Q: What does ML-r²SCAN give for Pb2RhF8 (P-1)?
A: The static dielectric constant is 15.1.

Task: estimate the ML-HSE06 result for langasite-type BTGS.
Answer: static dielectric constant 11.9

Task: estimate the ML-r²SCAN result for SrAcScO4 (I4mm).
Answer: static dielectric constant 33.3

Q: What does ML-HSE06 give for Sr4O7 (P-1)?
A: The static dielectric constant is 11.9.

Q: What does ML-r²SCAN give for Na3LiCd7P6 (R-3m)?
A: The static dielectric constant is 29.4.

Q: What does ML-r²SCAN give for RbAgTiF6 (P312)?
A: The static dielectric constant is 6.9.

Task: estimate the ML-r²SCAN result for Na6V2BiO10 (Pbam).
Answer: static dielectric constant 9.5

Task: estimate the ML-r2SCANh result for Ba2CaTeO6 (R-3).
Answer: static dielectric constant 16.3

Task: estimate the ML-r2SCAN+U and HSE06 result for Mg2Pd3O8 (P63mc).
Answer: static dielectric constant 10.0

Task: estimate the ML-r2SCAN and r2SCAN+rVV10 result for CsTbGeS4 (P21).
Answer: static dielectric constant 9.0

Q: What does ML-r²SCAN give for BeSnN2 (Pmc21)?
A: The static dielectric constant is 11.5.

Q: What does ML-r²SCAN give for Ag3GeS2 (R32)?
A: The static dielectric constant is 17.5.

Q: What does ML-r2SCAN and HSE06 give for AgCrIrO6 (P-1)?
A: The static dielectric constant is 23.4.

Q: What does ML-r²SCAN give for Zr2Ni2AlSb (I-42d)?
A: The static dielectric constant is 25.5.

Task: estimate the ML-r2SCAN and r2SCAN+rVV10 result for Tl3InS2 (P31m).
Answer: static dielectric constant 27.8

Q: What does ML-PBEsol+U give for FeNbO4 (Cmcm)?
A: The static dielectric constant is 16.9.